# A fitted model's guesses

crystal; space group; system; method; remark; result
EuAg4Sb2; R-3m; -; ML-DFT-r2SCAN; -; bulk resistivity at room temperature 37.5 uOhm cm
Tl2GeO(P2O7); P4bm; -; ML-r²SCAN+U and HSE06; -; ε∞ 3.16
Ti3Au on H-terminated diamond(111); -; -; ML-DFT-r2SCAN; -; specific interface energy γi 0.94 J m⁻²
non-crystalline Se59Ge36Si5; -; -; ML-r²SCAN+D3; a learned potential made the glass; E_form -0.20 eV atom⁻¹
monolayer MoSSe (S side down) on an IrO2 (110) electrode; -; -; ML-r²SCAN+rVV10 with HSE06 band edges; this method failed a lab check; ΦBn 1.15 eV
Sr8AsPCl10; Immm, orthorhombic; -; ML-r²SCAN+rVV10; -; isotopically pure average lattice thermal conductivity at 300 K (r2SCAN, BTE) 1.57 W m-1 K-1
Ca2Bi2Se5; P-3m1, trigonal; -; ML-r²SCAN and r²SCAN+rVV10; -; ε∞ 9.2
SmIr2Si2; P21/m, monoclinic; (012) facet; ML-DFT-r2SCAN; -; work function 4.08 eV
solid solution of zinc in ruthenium at a temperature of 400 K; -; -; ML-DFT-r2SCAN; -; GB segregation free energy -0.47 eV
YbLu3AlSiO9; P21/c, monoclinic; -; ML-DFT-r2SCAN; -; incompressibility 147 GPa
ZnMn(CO3)2; R-3, rhombohedral; -; ML-r²SCAN+U+rVV10; -; shear modulus G 52 GPa
Ba7RaY8B8O32; P21/m, monoclinic; -; ML-DFT-HSE06; -; predicted energy band gap 5.58 eV
TiAl2Si6; C222, orthorhombic; -; ML-DFT-r2SCAN; -; formation energy from the elements -0.10 eV atom⁻¹
NiFeGa2; P4/mmm, tetragonal; (111) facet; ML-DFT-r2SCAN; -; r²SCAN adsorption energy of OH -0.28 eV
CuMn2F6; C2/m, monoclinic; -; ML-r²SCAN+U and HSE06; -; ε∞ 2.43
Mg2Zn2In; Immm; -; ML-DFT-r2SCAN; -; formation energy from the elements -0.06 eV atom⁻¹
ZnAl2GeAs4; I-42m, tetragonal; -; ML-DFT-r2SCAN; -; ion-clamped dielectric constant (r²SCAN) 10.3
non-crystalline SiO2-MgO-Y2O3 (molar ratio 54.7:40:5.3); -; -; ML-DFT-r2SCAN; a learned potential made the glass; static dielectric constant ε0 7.6
4H-SiC/amorphous Ti0.9Dy0.1O1.95 interface; -; -; ML-r²SCAN with hybrid band edges; "a learned potential made the glass; this method failed a lab check; 4f levels left out"; conduction band lineup (insulator measured from the semiconductor) -0.42 eV
cubic SrTiO3 (100) on top of tetragonal InGaAs2 (100) [zincblende (110)]; -; -; ML-r²SCAN+rVV10 with HSE06 band edges; -; valence band lineup (film measured from the substrate) -2.57 eV
RuSe2Br2 (2L); -; -; ML-r²SCAN+rVV10; this method failed a lab check; energy per unit area required to separate the layers 0.259 J m⁻²
AuPtIn4; Cmcm, orthorhombic; (112) facet; ML-r²SCAN+rVV10; -; surface energy γ 0.92 J m⁻²
film of tetragonal Sn (100) on tetragonal TiAl (001); -; -; ML-r²SCAN+rVV10; this method failed a lab check; work per unit area to separate the interface into two free surfaces 3.33 J m⁻²
non-crystalline Te39Al29Se19Sb13; -; -; ML-DFT-r2SCAN; a learned potential made the glass; static dielectric constant ε0 16.0